Learned estimates of DFT results for real and hypothetical materials (not simulated directly):

Q: What does ML-HSE06 + spin-orbit coupling give for CdSe/GeSn (Sn fraction 0.03125), coherently strained to (001)-oriented CdTe (remark: this method failed a lab check)?
A: The conduction-band edge of Ge₀.₉₆₈₇₅Sn₀.₀₃₁₂₅ above that of CdSe is -0.46 eV.

Task: estimate the ML-HSE06 + spin-orbit coupling result for GaSb/InGaP (In fraction 0.9375), coherently strained to (001)-oriented GaSb (remark: this method failed a lab check).
Answer: conduction-band edge of In₀.₉₃₇₅Ga₀.₀₆₂₅P above that of GaSb -0.45 eV

Task: estimate the ML-HSE06 + spin-orbit coupling result for In₀.₃₇₅Ga₀.₆₂₅As₀.₁₈₇₅P₀.₈₁₂₅/InAlP (In fraction 0.5), coherently strained to (001)-oriented AlAs (remark: this method failed a lab check).
Answer: conduction-band edge of In₀.₅Al₀.₅P above that of In₀.₃₇₅Ga₀.₆₂₅As₀.₁₈₇₅P₀.₈₁₂₅ 0.05 eV

Q: What does ML-HSE06 + spin-orbit coupling give for ZnCdSe (Zn fraction 0.1875)/InAlAs (In fraction 0.5), coherently strained to (001)-oriented AlSb (remark: this method failed a lab check)?
A: The conduction-band edge of In₀.₅Al₀.₅As above that of Zn₀.₁₈₇₅Cd₀.₈₁₂₅Se is 0.28 eV.

Task: estimate the ML-HSE06 + spin-orbit coupling result for AlAs0.875P0.125/Al0.1875Ga0.8125As0.75P0.25 on GaAs0.5P0.5(001) (remark: this method failed a lab check).
Answer: conduction-band edge of Al₀.₁₈₇₅Ga₀.₈₁₂₅As₀.₇₅P₀.₂₅ above that of AlAs₀.₈₇₅P₀.₁₂₅ 0.43 eV

Task: estimate the ML-HSE06 + spin-orbit coupling result for InAlN (In fraction 0.0625)/AlGaN (Al fraction 0.375), coherently strained to (101̄0)-oriented GaN (remark: this method failed a lab check).
Answer: conduction-band edge of Al₀.₃₇₅Ga₀.₆₂₅N above that of In₀.₀₆₂₅Al₀.₉₃₇₅N -0.45 eV

Task: estimate the ML-HSE06 + spin-orbit coupling result for Hg₀.₅Mg₀.₅S₀.₅₆₂₅Se₀.₄₃₇₅/InP, coherently strained to (001)-oriented InP (remark: this method failed a lab check).
Answer: conduction-band edge of InP above that of Hg₀.₅Mg₀.₅S₀.₅₆₂₅Se₀.₄₃₇₅ 0.30 eV

Task: estimate the ML-HSE06 + spin-orbit coupling result for AlAsP (P fraction 0.6875)/SiGe (Ge fraction 0.53125), coherently strained to (001)-oriented GaAs (remark: this method failed a lab check).
Answer: conduction-band edge of Si₀.₄₆₈₇₅Ge₀.₅₃₁₂₅ above that of AlAs₀.₃₁₂₅P₀.₆₈₇₅ 0.12 eV

Q: What does ML-HSE06 + spin-orbit coupling give for InGaAs (In fraction 0.625)/InAsP (P fraction 0.3125), coherently strained to (001)-oriented InP (remark: this method failed a lab check)?
A: The conduction-band edge of InAs₀.₆₈₇₅P₀.₃₁₂₅ above that of In₀.₆₂₅Ga₀.₃₇₅As is 0.05 eV.

Task: estimate the ML-HSE06 + spin-orbit coupling result for In₀.₅Al₀.₅As₀.₇₅Sb₀.₂₅/InP, coherently strained to (001)-oriented InP (remark: this method failed a lab check).
Answer: conduction-band edge of InP above that of In₀.₅Al₀.₅As₀.₇₅Sb₀.₂₅ -0.29 eV

Task: estimate the ML-HSE06 + spin-orbit coupling result for InAlAs (In fraction 0.5)/AlAsSb (Sb fraction 0.6875), coherently strained to (001)-oriented InAs₀.₈₁₂₅Sb₀.₁₈₇₅ (remark: this method failed a lab check).
Answer: conduction-band edge of AlAs₀.₃₁₂₅Sb₀.₆₈₇₅ above that of In₀.₅Al₀.₅As 0.60 eV

Task: estimate the ML-HSE06 + spin-orbit coupling result for GaAs0.6875P0.3125/Si0.78125Ge0.21875 on GaAs(110) (remark: this method failed a lab check).
Answer: conduction-band edge of Si₀.₇₈₁₂₅Ge₀.₂₁₈₇₅ above that of GaAs₀.₆₈₇₅P₀.₃₁₂₅ -0.41 eV

Task: estimate the ML-HSE06 + spin-orbit coupling result for In₀.₉₃₇₅Al₀.₀₆₂₅As₀.₈₇₅Sb₀.₁₂₅/In₀.₂₅Ga₀.₇₅As₀.₀₆₂₅Sb₀.₉₃₇₅, coherently strained to (001)-oriented GaSb (remark: this method failed a lab check).
Answer: conduction-band edge of In₀.₂₅Ga₀.₇₅As₀.₀₆₂₅Sb₀.₉₃₇₅ above that of In₀.₉₃₇₅Al₀.₀₆₂₅As₀.₈₇₅Sb₀.₁₂₅ 0.64 eV

Q: What does ML-HSE06 + spin-orbit coupling give for Al0.0625Ga0.9375Sb/In0.125Al0.125Ga0.75Sb on In0.875Al0.125As(001) (remark: this method failed a lab check)?
A: The conduction-band edge of In₀.₁₂₅Al₀.₁₂₅Ga₀.₇₅Sb above that of Al₀.₀₆₂₅Ga₀.₉₃₇₅Sb is 0.01 eV.

Q: What does ML-HSE06 + spin-orbit coupling give for In0.75Al0.25As0.875Sb0.125/InSb on InP(001) (remark: this method failed a lab check)?
A: The conduction-band edge of InSb above that of In₀.₇₅Al₀.₂₅As₀.₈₇₅Sb₀.₁₂₅ is 0.24 eV.

Task: estimate the ML-HSE06 + spin-orbit coupling result for InAsP (P fraction 0.1875)/AlSb, coherently strained to (110)-oriented GaSb (remark: this method failed a lab check).
Answer: conduction-band edge of AlSb above that of InAs₀.₈₁₂₅P₀.₁₈₇₅ 1.37 eV